Formula	Symmetry	System	Functional	Result
CdSe(0001)/Ca5Ge3 interface	-	-	ML-r2SCAN	specific interface energy γi -1.8 J/m2
AuLa5Se8	I-4	-	ML-r2SCAN	isotope-pure κph at T = 300 K, averaged over directions (BTE, r2SCAN) 0.7 W/(m·K)
AlCr2FeIn2La2O12	P1	-	ML-r²SCAN+U and HSE06	static εr 21
K7Rb3VSe4S6	P2/c	(010) surface	ML-r2SCAN	surface formation energy 0.2 J/m2
Br6SrTa2	Cc	-	ML-r2SCAN	shear modulus μ 9 GPa
NiO3Rh(2-1-16) surface	R-3	-	ML-PBEsol	work function φ 5.7 eV
tsumoite (bismuth monotelluride)	-	-	ML-optB86b-vdW	estimated band gap 0.0 eV
K2CO3 (potassium carbonate)	C2/c	-	ML-r2SCAN	hole effective mass mh* 7 m₀